At the ML-r²SCAN+U+rVV10 shifted to the HSE06 gap level, Sc3MnIn4F16 (I2_12_12_1) shows an Abbe number V_d of 18.4.
At the ML-r²SCAN + SOC level, ordered Cs0.5Rb0.5LiPdF6 (C2/c) shows a valence-band spin splitting of 0.00 meV.
At the ML-r2SCAN level, BaTa10Al2Ge8 (P2/c) shows a C11 of 272 GPa.
At the ML-r2SCAN level, lutetium hafnate (Lu2Hf2O7) (Fd-3m) shows a conduction-band polaron mass of 0.96 mₑ.